crystal  method  remark  electron barrier from the first layer into the second [eV]
lanthanum lutetium oxide/BaₓPb₁₋ₓZrO₃ (x = 0.5) heterostructure (substrate: SrZrO₃(001))  an ML model of a dielectric-dependent hybrid+SOC  this method failed a lab check  -2.29
YAlₓIn₁₋ₓO₃ (x = 0.25)/KₓNa₁₋ₓNbO₃ (x = 0.5) heterostructure (substrate: PbTiO₃(001))  an ML model of a dielectric-dependent hybrid+SOC  this method failed a lab check  -2.33
BaTiₓGe₁₋ₓO₃ (x = 0.75)/strontium zirconate heterostructure (substrate: LaScO₃(001))  an ML model of a dielectric-dependent hybrid+SOC  this method failed a lab check  1.90
Ba₀.₅Ca₀.₅Hf₀.₂₅Ti₀.₇₅O₃/strontium titanate heterostructure (substrate: LSAT(001))  an ML model of a dielectric-dependent hybrid+SOC  this method failed a lab check  0.07
NaNbO3/Ba0.5Sr0.5TiO3 on Y0.5Bi0.5Ga0.75Lu0.25O3(001)  an ML model of a dielectric-dependent hybrid+SOC  this method failed a lab check  0.24
β-(AlₓIn₁₋ₓ)₂O₃ (x = 0.75)/β-(InₓGa₁₋ₓ)₂O₃ (x = 0.125) heterostructure (substrate: β-Ga₂O₃(010))  an ML model of a dielectric-dependent hybrid+SOC  this method failed a lab check  -1.05
BaSnO3/BaSnO3 on LaScO3(001)  an ML model of a dielectric-dependent hybrid+SOC  this method failed a lab check  0.00
BaₓSr₁₋ₓHfO₃ (x = 0.5)/Ba₀.₅Sr₀.₅Sn₀.₂₅Ti₀.₇₅O₃ heterostructure (substrate: Ba₀.₅Sr₀.₅Sn₀.₂₅Ge₀.₇₅O₃(001))  an ML model of a dielectric-dependent hybrid+SOC  this method failed a lab check  -1.88
BaₓPb₁₋ₓHfO₃ (x = 0.5)/SrTiₓGe₁₋ₓO₃ (x = 0.25) heterostructure (substrate: PbZrO₃(001))  an ML model of a dielectric-dependent hybrid+SOC  this method failed a lab check  -1.29
β-Ga₂O₃/β-AlGaO₃ heterostructure (substrate: β-Al₀.₂₅In₀.₂₅Ga₁.₅O₃(010))  an ML model of a dielectric-dependent hybrid+SOC  this method failed a lab check  1.04
silver niobate/BaSnₓGe₁₋ₓO₃ (x = 0.5) heterostructure (substrate: PbHf₀.₅Ge₀.₅O₃(001))  an ML model of a dielectric-dependent hybrid+SOC  this method failed a lab check  -1.22
β-(AlₓIn₁₋ₓ)₂O₃ (x = 0.75)/β-(AlₓGa₁₋ₓ)₂O₃ (x = 0.375) heterostructure (substrate: β-Al₀.₅Ga₁.₅O₃(001))  an ML model of a dielectric-dependent hybrid+SOC  this method failed a lab check  -0.12